Surrogate-model predictions

Crystal & Method & Remark & Work of separation [J/m²] \\
\hline
RuO₂(110)/ZrTe(101̄0) junction & ML-predicted r2SCAN+rVV10 & - & 1.15 \\
CoSi(100)/SiC(100) (F4̄3m) junction & ML-predicted r2SCAN+rVV10 & this method failed a lab check: work of separation & 4.94 \\
Ta₅Ge₃(101)/Ge₂ON₂(100) junction & ML-predicted r2SCAN+rVV10 & this method failed a lab check: work of separation & 3.51 \\
CaF₂(111)/La₄Ti₃O₁₂(0001) junction & ML-predicted r2SCAN+rVV10 & - & 0.61 \\
P63/mmc V2AlC(0001) on Im-3m Na(110) & ML-predicted r2SCAN+rVV10 & - & 1.56 \\
Fd-3m Si(100) on R-3m Ca2PI(10-14) & ML-predicted r2SCAN+rVV10 & - & 1.09 \\
I4/m Nb4N5(100) on I4/mmm La2O2Te(101) & ML-predicted r2SCAN+rVV10 & this method failed a lab check: work of separation & 1.53 \\
NbGa₃(101)/CuInTe₂(110) junction & ML-predicted r2SCAN+rVV10 & this method failed a lab check: work of separation & 1.44 \\